Surrogate-model predictions

## Sr-terminated SrSnO3(010) covered by Ce(001)
estimated r2SCAN+rVV10 results
remark: this method failed a lab check: a work of adhesion's change between two substrates
W_sep: 1.5 J m⁻²